Wherever a method is named below, the value is a machine-learned estimate of what it would give, not a calculation or measurement. Some random noise has been added.

If you need the defect-defect binding energy for Fe at a site normally held by Ge with one Pt atom in an interstitial position as its nearest neighbour in SiGe (remark: all defects neutral), estimated HSE06 gives about 1.70 eV.
In estimated HSE06, the association energy (energy released on pairing, with all species neutral) associated with Cu occupying one Ge site in the first coordination shell of the Nb_Si substitutional defect in SiGe is 1.7 eV.
With exchange and correlation described by estimated HSE06, the neutral complex binding energy for the Al interstitial paired with the P_Ge substitutional defect at nearest-neighbour distance in SiGe (F-43m) is 0.67 eV.
For O at an interstitial site bound to the vacancy-centred SV cluster in Si (Fd-3m) (remark: all defects neutral), estimated HSE06 gives the binding energy of the added interstitial as 2.5 eV.
For the incremental binding energy (separate cluster and interstitial minus the combined complex, all neutral) for Si containing Ru at an interstitial site attached to the S4V cluster, the estimated HSE06 value is about 1.1 eV.
Estimated neutral binding energy (referenced to the two isolated neutral defects, positive if pairing is favoured) for Cu at a site normally held by Si and an interstitial N atom side by side in silicon (estimated HSE06): 1.3 eV.
